Machine-learning estimates, not calculations

Formula  Functional  Remark  Interfacial work of separation [J/m²]
hexagonal Zr(10-11)/orthorhombic CuSbS<sub>2</sub>(001) junction  estimated r²SCAN+rVV10  this method failed a lab check: work of separation  3.9
trigonal IrGe<sub>4</sub>(0001)/orthorhombic Cu<sub>2</sub>MgSiSe<sub>4</sub>(110) junction  estimated r²SCAN+rVV10  this method failed a lab check: work of separation  0.8